# ML estimates for materials that may not exist

* YPd4CuGa2 intermetallic (R-3m, no. 166): ML-r2SCAN spin polarization at EF 0 %
* KLi2AlSi4O10F2 (C2, no. 5): ML-r2SCAN+rVV10 predicted derivative of the smallest direct gap with respect to ln V -3.94 eV
* Cs2SnTe2S (Cmc2_1, no. 36): ML-r2SCAN+rVV10 and r2SCAN highest thickness coupling coefficient k_t² 1.14 %
* ordered Hf0.5Ti0.5W (F-43m, no. 216): ML-r2SCAN atomic volume 17.4 Å^3/atom